{"compound": "Th3B2Ba3", "space_group": "P2/m", "method": "ML-r²SCAN", "product of resistivity and mean free path [×10⁻¹⁶ Ω m²]": 38.8}
{"compound": "In4PdSb2", "space_group": "R-3m", "method": "ML-r²SCAN+rVV10", "negative of the ratio of the real to the imaginary part of the permittivity at 633 nm": 0.34}
{"compound": "cubic LaTe(100)/cubic SrTiO3(110) interface", "method": "ML-r²SCAN+rVV10", "interfacial dipole [eV]": -1.06}
{"compound": "Pb2I3Cl", "space_group": "C2/m", "method": "ML-r²SCAN shifted to the HSE06 gap + spin-orbit coupling", "energy at which direct absorption first reaches 1 per micrometre [eV]": 2.61}
{"compound": "SrP2", "space_group": "I4122", "method": "ML-r²SCAN", "hole effective mass including the polaron correction [m_e]": 0.89}
{"compound": "amorphous La39Si21Te29Se11", "method": "ML-r²SCAN+rVV10", "remark": "a learned potential made the glass", "average atomic coordination": 6.2}
{"compound": "Pt4Sr3Si2", "space_group": "Immm", "method": "ML-r²SCAN", "minimum Drude plasma frequency over polarization directions [eV]": 1.52}
{"compound": "Ca2ZrMnC2In2", "space_group": "P63/mmc", "method": "ML-r²SCAN", "largest local moment [μ_B]": 2.95}